## glassy Hf0.79La0.21O0.76N0.76
ML-DFT-r2SCAN results
remark: a learned potential made the glass
static dielectric constant: 25

## glassy Al2O3-BaO-SiO2-CaO (33.3 mol% Al2O3, 14.7 mol% SiO2 and 12 mol% CaO, balance BaO)
ML-DFT-r2SCAN results
remark: a learned potential made the glass
static dielectric constant: 10

## glassy In2O3-Y2O3-SiO2 (16.5 mol% SiO2 and 10.1 mol% Y2O3, balance In2O3)
ML-DFT-r2SCAN results
remark: a learned potential made the glass
static dielectric constant: 15

## glassy HfO2-La2O3-ZrO2-Y2O3 (14.9 mol% ZrO2, 12.6 mol% La2O3 and 2.3 mol% Y2O3, balance HfO2)
ML-DFT-r2SCAN results
remark: a learned potential made the glass
static dielectric constant: 21

## glassy S31As25Se25Ge19
ML-DFT-r2SCAN results
remark: a learned potential made the glass
static dielectric constant: 9

## glassy Ta45C30N25 (mass density 2.745 g cm⁻³)
ML-DFT-r2SCAN results
remark: a learned potential made the glass
static dielectric constant: 16

## glassy HfO2-TiO2-SrO (28 mol% TiO2 and 6 mol% SrO, balance HfO2)
ML-DFT-r2SCAN results
remark: a learned potential made the glass
static dielectric constant: 21

## glassy MgO-doped HfO2 (6 mol% MgO)
ML-DFT-r2SCAN results
remark: a learned potential made the glass
static dielectric constant: 19